Estimated by a model fitted to DFT

estimated r²SCAN+rVV10 predicts that the cubic RuAl(100)/fcc Ni(111) interface has a work of separation of 4.78 J/m².

estimated r²SCAN+rVV10 gives the 1T'-MoTe<sub>2</sub>(001)/CaCu5-type ThIr<sub>5</sub>(10-10) interface a work of separation of 1.76 J/m².